Estimated by a model fitted to DFT

[ML-estimated DFT-HSE06] corundum (alumina), Be substitutional on Al paired with a vacant O site (Be_Al–Va_O) (remark: shallow levels aren't counted): transition level below conduction band (+1/0) = 3.73 eV